Estimated by a model fitted to DFT

At the ML-predicted r2SCAN+rVV10 level, YGe3(001) on top of Nb2C(100) shows a work of separation (WoS) of 2.93 J/m^2.
At the ML-predicted r2SCAN+rVV10 level, BaTe3(101) on top of SmSI(0001) shows a work of separation (WoS) of 0.26 J/m^2.